SrTe2O7 [P212121], C on O's site / ML-HSE06 hybrid DFT (remark: further charges may be stable) / transition level ε(+/0) measured from the VBM: 2.85 eV